ML-r²SCAN+rVV10 gives Ir(001) on V2O5(001) (shcherbinaite structure) (remark: this method failed a lab check) a work of separation of 1.0 J/m². ML-r²SCAN+rVV10 predicts that Au(111) on B-ended W2B(001) (CuAl2 structure) (remark: this method failed a lab check) has a work of separation of 2.6 J/m². ML-r²SCAN+rVV10 predicts that a film of Cu (111) on HfC (001) (remark: this method failed a lab check) has a work of separation of 2.5 J/m². ML-r²SCAN+rVV10 predicts that Bi(0001) on ZrO2(−111) (baddeleyite structure) (remark: this method failed a lab check) has a work of separation of 0.4 J/m². ML-r²SCAN+rVV10 predicts that CuAu(101) on MoC(10−10) (tungsten carbide structure) (remark: this method failed a lab check) has a work of separation of 2.9 J/m². ML-r²SCAN+rVV10 gives a film of Ir (001) on YF3 (111) (remark: this method failed a lab check) a work of separation of 0.7 J/m². ML-r²SCAN+rVV10 predicts that a film of In (101) on YB2 (10−11) (remark: this method failed a lab check) has a work of separation of 1.8 J/m². ML-r²SCAN+rVV10 predicts that a film of Cu (001) on Mo2N (101) (remark: this method failed a lab check) has a work of separation of 3.0 J/m². ML-r²SCAN+rVV10 predicts that a film of Pb (001) on V2C (111) (remark: this method failed a lab check) has a work of separation of 2.0 J/m². ML-r²SCAN+rVV10 predicts that a film of Cd (0001) on N-terminated tungsten carbide-type TaN (0001) (remark: this method failed a lab check) has a work of separation of 1.7 J/m². ML-r²SCAN+rVV10 predicts that a film of Cu (111) on corundum-type In2O3 (01−12) (remark: this method failed a lab check) has a work of separation of 1.7 J/m². ML-r²SCAN+rVV10 gives a film of CoAl (110) on SnO (001) (remark: this method failed a lab check) a work of separation of 1.4 J/m².